Properties predicted by machine learning for known or invented materials.

Calculations on Tl3Hf on amorphous HfO2 with ML-r²SCAN (remark: a learned potential made the glass; this method failed a lab check) yield an effective work function of 3.6 eV.
With ML-r²SCAN, we obtain for Fe<sub>3</sub>Tc on amorphous SiO<sub>2</sub> (remark: a learned potential made the glass; this method failed a lab check) an effective work function of 4.2 eV.
With ML-r²SCAN, we obtain for Ta<sub>3</sub>Ir on amorphous Al<sub>2</sub>O<sub>3</sub> (remark: a learned potential made the glass; this method failed a lab check) an effective work function of 3.9 eV.
Calculations on Hf<sub>3</sub>Tl on amorphous ZrO<sub>2</sub>, interfacial oxygen 4.5 nm⁻² with ML-r²SCAN (remark: a learned potential made the glass; this method failed a lab check) yield an effective work function of 3.6 eV.
With ML-r²SCAN, we obtain for HfPt on amorphous HfO<sub>2</sub> (remark: a learned potential made the glass; this method failed a lab check) an effective work function of 3.6 eV.
With ML-r²SCAN, we obtain for crystalline Nb<sub>3</sub>Pt on amorphous Al<sub>2</sub>O<sub>3</sub>, interfacial oxygen 4.5 nm⁻² (remark: a learned potential made the glass; this method failed a lab check) an effective work function of 4.3 eV.
Calculations on crystalline Mo3TaN4 on amorphous Al2O3 with 2 O/nm² between them with ML-r²SCAN (remark: a learned potential made the glass; this method failed a lab check) yield an effective work function of 4.1 eV.
Calculations on crystalline ZnAuN<sub>2</sub> on amorphous ZrO<sub>2</sub> with ML-r²SCAN (remark: a learned potential made the glass; this method failed a lab check) yield an effective work function of 4.3 eV.
With ML-r²SCAN, we obtain for W<sub>3</sub>Nb on amorphous ZrO<sub>2</sub> (remark: a learned potential made the glass; this method failed a lab check) an effective work function of 4.0 eV.
With ML-r²SCAN, we obtain for Nb<sub>3</sub>Os on amorphous HfSiO<sub>4</sub> (remark: a learned potential made the glass; this method failed a lab check) an effective work function of 4.1 eV.
With ML-r²SCAN, we obtain for NbRe on amorphous Al<sub>2</sub>O<sub>3</sub>, interfacial oxygen 7 nm⁻² (remark: a learned potential made the glass; this method failed a lab check) an effective work function of 4.6 eV.
Calculations on largely disordered LaSr on amorphous HfO<sub>2</sub> with ML-r²SCAN (remark: a learned potential made the glass; this method failed a lab check) yield an effective work function of 3.3 eV.